Machine-learning estimates, not calculations

- baddeleyite-type HfO2, pair made of interstitial Be and interstitial F: ML-hybrid DFT (HSE06) binding energy (positive if they attract) (Be_i(+2) + F_i(-1) → Be_i–F_i(+1)) 0.99 eV
- rutile GeO2 [P42/mnm], As on Ge's site next to interstitial Mn: estimated hybrid DFT (HSE06) binding energy (positive if they attract) (As_Ge(-1) + Mn_i(0) → As_Ge–Mn_i(-1)) 0.93 eV
- diamond-cubic Ge [Fd-3m], Si on Ge's site next to Zn on Ge's site: ML-predicted hybrid DFT (HSE06) binding energy (positive if they attract) (between neutral defects) -0.05 eV
- bixbyite In2O3, pair made of a Zr substitutional on In and interstitial Cr: ML-predicted hybrid DFT (HSE06) binding energy (positive if they attract) (Zr_In(+1) + Cr_i(0) → Zr_In–Cr_i(+1)) 0.13 eV
- hexagonal BN, pair made of a Cl substitutional on N and an Y substitutional on B: surrogate hybrid DFT (HSE06) binding energy (positive if they attract) (Cl_N(-1) + Y_B(-1) → Cl_N–Y_B(-2)) 1.98 eV
- wurtzite AlN, pair made of an As substitutional on Al and a Sr substitutional on Al: ML-estimated hybrid DFT (HSE06) binding energy (positive if they attract) (Fermi level at the conduction band's bottom) -0.33 eV
- monoclinic ZnGaInO4 [P2/m, No. 10], pair made of a Li substitutional on Ga and an Y substitutional on Zn, long-range-ordered alloy: surrogate hybrid DFT (HSE06) binding energy (positive if they attract) (Li_Ga(-1) + Y_Zn(+1) → Li_Ga–Y_Zn(0)) 0.6 eV
- diamond cubic Si, pair made of interstitial Co and interstitial Mn: estimated hybrid DFT (HSE06) binding energy (positive if they attract) (between neutral defects) 0.75 eV